Estimates, from a fitted model

# ML-estimated rigidity modulus [GPa]; ML-estimated highest zone-center phonon frequency [cm⁻¹]; ML-estimated Young modulus [GPa]; ML-estimated heat of formation [eV/atom]; ML-estimated room-temperature thermal conductivity [W m⁻¹ K⁻¹]
TaEr: 40.5, 132, 107, 0.05, 19
Ni2IrO4: 60, 679, 162, -1.10, 6.8
Cu2Ga0.08Ge0.92Se3: 21.8, 286, 55, -0.31, 1.6
ZrCoB2: 156, 728, 388, -0.78, 27
Fe2.125Zn0.8Ca0.081Mg0.069Al1.9Si3O12: 93, 1005, 233, -2.79, 4.2
TlCl3: 6.1, 330, 16.0, -0.82, 0.77
SrTiRh2Sb2: 39.7, 267, 105, -0.84, 10
Mo2GeC: 104, 607, 271, -0.16, 26
GaSiW: 125, 409, 304, -0.21, 17
Mg2Si0.4312Sn0.55Ge0.0088Bi0.01: 38.8, 267, 88, -0.25, 3.5
LaF2: 32.9, 338, 85, -3.91, 14
SiMnBr6: 6.9, 429, 17.6, -1.03, 0.9
TaPTm2S8: 22.5, 545, 57, -1.35, 1.3
Lu6Zn2Sn: 35.5, 168, 91, -0.45, 7.9
Mn1.45Sn2.55: 36.0, 192, 94, -0.07, 9
Nb2.75Ti0.25Sn: 61, 261, 167, -0.24, 7.4